At the ML-r²SCAN level, amorphous Ga82B12Sr6 (remark: a learned potential made the glass) shows a formation energy per atom (E_form) of 0.1 eV atom⁻¹.
At the ML-r2SCAN+rVV10 level, amorphous Sn47Zn21S32 (remark: a learned potential made the glass) shows a formation energy per atom (E_form) of -0.2 eV atom⁻¹.
According to ML-r2SCAN+rVV10, melt-quenched amorphous Al0.75Sc0.25O0.91N0.39 (remark: a learned potential made the glass) has a formation energy per atom (E_form) of -2.7 eV atom⁻¹.
According to ML-r²SCAN, a-Co78Nb12B10 (remark: a learned potential made the glass) has a formation energy per atom (E_form) of 0.1 eV atom⁻¹.